Surrogate-model predictions

Calculations on P63/mmc Mo2GaC(0001) on R-3m MoB2(01-12) with ML-r2SCAN+rVV10 yield a work per unit area to separate the interface into two free surfaces of 4.5 J/m². Calculations on a cubic YMg (100)/face-centered cubic silver (100) junction with ML-r2SCAN+rVV10 yield a work per unit area to separate the interface into two free surfaces of 2.1 J/m². Calculations on a titanium dioxide (101) (I4_1/amd)/tetragonal thulium oxyiodide (001) junction with ML-r2SCAN+rVV10 yield a work per unit area to separate the interface into two free surfaces of 0.2 J/m². With ML-r2SCAN+rVV10, we obtain for a cubic CoGa (111)/CdI2-type palladium ditelluride (0001) junction a work per unit area to separate the interface into two free surfaces of 2.7 J/m². With ML-r2SCAN+rVV10, we obtain for a cubic LaPb3 (111)/tetragonal MnPd (110) junction a work per unit area to separate the interface into two free surfaces of 2 J/m². Calculations on a hexagonal Nb2AlC (0001)/L12 TmIn3 (111) junction with ML-r2SCAN+rVV10 yield a work per unit area to separate the interface into two free surfaces of 3.2 J/m². With ML-r2SCAN+rVV10, we obtain for a hexagonal Hf5Si3 (10-10)/hexagonal ruthenium (10-11) junction a work per unit area to separate the interface into two free surfaces of 5.4 J/m². With ML-r2SCAN+rVV10, we obtain for Fd-3m HfMo2(110) on Fm-3m RbI(110) (remark: this method failed a lab check: work of separation) a work per unit area to separate the interface into two free surfaces of 0.8 J/m². Calculations on an yttrium (0001)/thortveitite-structured yttrium disilicate (110) stack with ML-r2SCAN+rVV10 (remark: this method failed a lab check: a work of adhesion's change between two substrates) yield a reversible work per unit area to separate the interface into two free surfaces of 1.4 J/m². Calculations on a trigonal titanium diselenide (0001)/cubic ZrRh3 (110) junction with ML-r2SCAN+rVV10 yield a work per unit area to separate the interface into two free surfaces of 1.9 J/m². Calculations on P4/mmm TaRu(101) on Fm-3m Au(111) with ML-r2SCAN+rVV10 yield a work per unit area to separate the interface into two free surfaces of 3.4 J/m². Calculations on a tetragonal indium bismuthide (001)/tetragonal tantalum arsenide (001) junction with ML-r2SCAN+rVV10 yield a work per unit area to separate the interface into two free surfaces of 1.8 J/m². Calculations on a CaCu5-type YCo5 (11-21)/rhombohedral HgIn (01-12) junction with ML-r2SCAN+rVV10 yield a work per unit area to separate the interface into two free surfaces of 2.7 J/m². With ML-r2SCAN+rVV10, we obtain for a tetragonal diplatinum silicide (100)/tetragonal CuAu (001) junction a work per unit area to separate the interface into two free surfaces of 3.4 J/m². Calculations on P6/mmm NbAu2(10-10) on Pm-3m VIr3(111) with ML-r2SCAN+rVV10 yield a work per unit area to separate the interface into two free surfaces of 5.2 J/m². Calculations on a β-MoTe2 (001)/monoclinic manganese phosphorus trisulfide (001) junction with ML-r2SCAN+rVV10 (remark: this method failed a lab check: work of separation) yield a work per unit area to separate the interface into two free surfaces of 0.3 J/m². With ML-r2SCAN+rVV10, we obtain for a Cu3Au-type VIr3 (110)/body-centered cubic sodium (100) junction a work per unit area to separate the interface into two free surfaces of 2 J/m². Calculations on a hexagonal Ti2GaC (0001)/cubic tin telluride (111) junction with ML-r2SCAN+rVV10 (remark: this method failed a lab check: work of separation) yield a work per unit area to separate the interface into two free surfaces of 3 J/m². With ML-r2SCAN+rVV10, we obtain for Pm-3m FeNi3(111) on Fm-3m Cu(110) a work per unit area to separate the interface into two free surfaces of 3.3 J/m². With ML-r2SCAN+rVV10, we obtain for an orthorhombic palladium monogermanide (101)/cubic beryllium sulfide (111)A junction (remark: this method failed a lab check: work of separation) a work per unit area to separate the interface into two free surfaces of 0.9 J/m².